A (1 1 6)-oriented surface of gallium platinum nitride Ga21Pt7N8 (No. 139) was studied in ML-DFT (r2SCAN), where its r2SCAN Ead(CO) equals -1.26 eV. A (1 1 0)-oriented surface of niobium nitride Nb5N4 (No. 31) was studied in ML-RPBE, where its ΔE_CO* (RPBE) equals -2.04 eV.